Estimates from a network trained on simulations for known or invented materials (not simulated directly):

At the ML-r2SCAN meta-GGA level, the (114) surface of Mg$_{48}$Ta$_{2}$InCo$_{2}$Si$_{19}$ in No. 107 shows a γ$_{surf}$ of 0.91 J m⁻².
According to ML-r2SCAN meta-GGA, the (31$\bar{2}$) surface of LaPt$_{2}$Sb$_{2}$ in No. 12 has a γ$_{surf}$ of 0.69 J m⁻².
According to ML-r²SCAN+rVV10, the (01$\bar{1}$3) surface of CuBeSnSb$_{2}$Te in No. 156 has a γ$_{surf}$ of 0.61 J m⁻².
At the ML-r2SCAN meta-GGA level, the (010) surface of Ba3Pt4Bi4 in P-1 shows a γ$_{surf}$ of 0.56 J m⁻².
At the ML-r2SCAN meta-GGA level, the (105) surface of YIr$_{2}$P$_{2}$ in No. 139 shows a γ$_{surf}$ of 0.99 J m⁻².
According to ML-r2SCAN meta-GGA, the (001) surface of Zr$_{5}$Ga$_{2}$C$_{3}$ in No. 119 has a γ$_{surf}$ of 1.79 J m⁻².
At the ML-r2SCAN meta-GGA level, the (10$\bar{1}$1) surface of Ir$_{2}$NiGe in No. 194 shows a γ$_{surf}$ of 1.92 J m⁻².
According to ML-r²SCAN+rVV10, the (11-26) surface of PtWSe3 in R-3m has a γ$_{surf}$ of 0.60 J m⁻².
According to ML-r2SCAN meta-GGA, the (11$\bar{2}$0) surface of AgMgGa$_{2}$O$_{4}$ in No. 187 has a γ$_{surf}$ of 1.12 J m⁻².
At the ML-r2SCAN meta-GGA level, the (100) surface of AlNi$_{3}$C$_{3}$Sb in No. 25 shows a γ$_{surf}$ of 0.80 J m⁻².
At the ML-r2SCAN meta-GGA level, the (011) surface of V$_{17}$Mn$_{3}$Si$_{12}$ in No. 38 shows a γ$_{surf}$ of 2.33 J m⁻².
At the ML-r²SCAN+U level, the (120) surface of Ba2O3 in Fdd2 shows a γ$_{surf}$ of 0.49 J m⁻².
According to ML-r²SCAN+rVV10, the (100) surface of CsAlCl$_{4}$ in No. 62 has a γ$_{surf}$ of 0.17 J m⁻².
At the ML-r²SCAN+rVV10 level, the (100) surface of MgMoF$_{8}$ in No. 113 shows a γ$_{surf}$ of 0.24 J m⁻².
At the ML-r2SCAN meta-GGA level, the (211) surface of Y$_{3}$TiIr$_{12}$ in No. 229 shows a γ$_{surf}$ of 2.31 J m⁻².
At the ML-r²SCAN+D4 level, the (100) surface of KCuAuBr6 in P1 shows a γ$_{surf}$ of 0.14 J m⁻².